Machine-learning estimates for real and hypothetical materials (not simulated directly).

When interstitial magnesium (Mg_i) diffusion in rhombohedral ZnIrMgSr (R3m) (path: the easiest) is calculated with ML-r2SCAN on a learned potential's paths, the activation energy for migration is 0.5 eV.